README: all listed values are machine-learned estimates of what the stated method would give and should not be cited as calculations or measurements. Some random noise has been added.

Question: For a Ni dopant on a Si site paired with a Zn dopant on a Si site in 4H-SiC (P63mc), what is the association energy for neutral defects (positive = bound) in ML-estimated HSE06? Answer: 1.01 eV.
Estimated binding energy (neutral pair from neutral constituents, > 0 is attractive) for Re_{B}-Nb_{B} in hexagonal boron nitride (ML-estimated HSE06): 1.3 eV.
Going by ML-estimated HSE06, the binding energy (positive if they attract) (between neutral defects) for a Ba–Ta defect pair (Ba_Zn–Ta_i) in InGaZnO4 (IGZO) (P2/m, chemically ordered alloy) should be 0.1 eV.
Here the pair binding energy (energy cost of separating the pair) for neutral defects for a Ca-on-Si substitution adjacent to an interstitial Nb atom (Ca_Si–Nbᵢ) in quartz (SiO₂) (P3₂21) is given by ML-estimated HSE06 as about 10.6 eV.
For the binding energy (positive if they attract) (between neutral defects) for the La_Zn–O_i center in zincblende ZnSe, the ML-estimated HSE06 value is 3.0 eV.
Method: ML-estimated HSE06; property: binding energy (positive if they attract) (between neutral defects); structure: the Nᵢ-H_N associate in beta-silicon nitride; value: 6.7 eV.
For the Ba–Ag complex ($\mathrm{Ba_{In}}$–$\mathrm{Ag_{i}}$) in IGZO (P2/m, #10, an ordered alloy), the ML-estimated HSE06 binding energy of the complex for neutral pair from neutral constituents (> 0 is attractive) is about 2.6 eV.
The binding energy for neutral pair from neutral constituents (> 0 is attractive) for chlorine substituting for oxygen complexed with iron substituting for germanium in α-quartz germanium dioxide (P3121), according to ML-estimated HSE06, is about 4.78 eV.
Note that the ML-estimated HSE06 E_b for neutral defects (energy released on pairing) for vanadium on Zn's site next to interstitial Ta in wurtzite ZnO (P63mc) is 0.46 eV.
Note on a pair of adjacent defects in single-layer MoS₂ comprising an adsorbed Hf atom and substitutional Ca on the Mo site: neutral binding energy (referenced to the two isolated neutral defects, positive if pairing is favoured) with ML-estimated HSE06 is 1.9 eV.
Within the ML-estimated HSE06 approximation, the binding energy (positive if they attract) (between neutral defects) for the Zn–Li complex (Zn<sub>In</sub>–Li<sub>i</sub>) in ZB InP takes the value 1.5 eV.
Question: For the C_Ti-Au_Sr associate in antiferrodistortive strontium titanium oxide, what is the E_bind (isolated defects minus complex) for neutral defects in ML-estimated HSE06? Answer: about 0.3 eV.
